Values estimated by a neural network for real and hypothetical materials (not calculations)

amorphous Si87Ta13 oxynitride with 50% N
functional: ML-r2SCAN+rVV10
remark: a learned potential made the glass
ρ: 3.7 g/cm3

hexagonal Ru$_{7}$B$_{3}$ (0001)/tetragonal MgGeP$_{2}$ (110)
functional: ML-r2SCAN+rVV10
remark: this method failed a lab check
W$_{sep}$: 3.5 J/m²

junction between BaHf$_{x}$Ti$_{1-x}$O$_{3}$ (x = 0.25) and Sr$_{x}$Ca$_{1-x}$HfO$_{3}$ (x = 0.5), pseudomorphic on KTaO$_{3}$(001)
functional: an ML model of a dielectric-dependent hybrid + SOC
remark: this method failed a lab check
conduction band step from BaHf$_{0.25}$Ti$_{0.75}$O$_{3}$ to Sr$_{0.5}$Ca$_{0.5}$HfO$_{3}$: 2.6 eV

KLiZnP2O7 (P4/mmm)
functional: ML-r2SCANh
remark: without LO-TO splitting
ω$_{max}$(Γ): 1235 cm⁻¹